Estimates, from a fitted model

# ML-estimated compression modulus [gigapascals]
SrAu2.63Ge1.37: 77
Dy2 Fe1 Nb1 O6: 164
terbium ruthenate (Fd-3m): 197
Ag1 Co1 O10 Si4: 91
Ag7Sb3S8: 26.8
Cl2 Mg1 O6: 21.3
ErPd4As12: 106
Ni2Mo3O0.36N0.64: 320
MgBrF: 39.6
LuGdTa2: 86
Na1 O4 Te1: 46.9
Ni4 Sb12 Sr1: 81
Ni1 O1 Sn1: 96
Sr0.6Ba0.4NiO2: 84
Re1 Sn22: 53
Zr0.8Ir0.2SiO4: 195
Ho(HS)3: 37.5
Ca2Sb2Se5: 40.5
Cd0.8Co6.32W0.8536Nb0.0264 (Pm-3m): 185
Ce3Sn0.94Si0.06N0.91O0.08: 78
Ti3Si0.64Ge0.36C2: 174
La1 P7 Sn3 Zn3: 69
Rb3Sr4Nb2AgO11: 71
rubidium hydrosulfide: 14.0